Surrogate-model predictions

Compound	Symmetry	Case	Functional	Remark	Result
ordered Hf0.5Zr0.5O2	Pc, No. 7	silicon on the zirconium site neighboring bromine on the oxygen site, modeled as an ordered alloy	ML-HSE06	-	binding energy (positive if they attract) (Br_O(-1) + Si_Zr(0) → Br_O–Si_Zr(-1)) 1.59 eV
SiC	F-43m, No. 216	migration of the Cr_C–v_C pair, 3C, q=-2	estimated HSE06	-	migration barrier 4.65 eV
HfO2	Pca21	Te migration by the interstitial mechanism, polar orthorhombic, charge +2	estimated r2SCAN	-	migration barrier 1.53 eV
monoclinic ZrO2	P21/c	Cl on O's site next to Zn on Zr's site	ML-HSE06	-	binding energy (positive if they attract) (Cl_O(+1) + Zn_Zr(0) → Cl_O–Zn_Zr(+1)) 1.74 eV
θ-Al2O3	-	tin on the aluminum site neighboring sulfur on the oxygen site	estimated HSE06	shallow levels aren't counted	transition level above valence band (+1/-1) 4.98 eV
α-quartz SiO2	-	hydrogen interstitial neighboring phosphorus on the silicon site	ML-estimated HSE06	shallow levels aren't counted	transition level above valence band (+2/0) 3.31 eV